Machine-learning estimates, not calculations

surrogate r2SCAN run on InGaAs2 (space group P-4m2), interstitial Hf atoms in the +2 charge state, ordered zinc-blende finished: diffusion barrier = 1.16 eV
surrogate HSE06 run on orthorhombic Si2N2O, first-neighbour pair formed by Sc on the Si sublattice and substitutional Y on the Si site (remark: shallow levels aren't counted) finished: transition level for -1/-2 relative to the VBM = 2.31 eV
surrogate HSE06 run on monoclinic HfO2, lutetium on the hafnium site next to selenium in place of one oxygen atom (remark: shallow levels aren't counted) finished: thermodynamic +5/+3 level above the valence band = 1 eV
estimated HSE06 run on zinc-blende ZnS (space group F-43m), Ba on Zn's site next to interstitial vanadium (V, which isn't a vacancy) finished: binding energy (Ba_Zn⁰ + vanadium_i¹⁺ → (Ba_Zn–vanadium_i)¹⁺, isolated defects minus complex) = 0.23 eV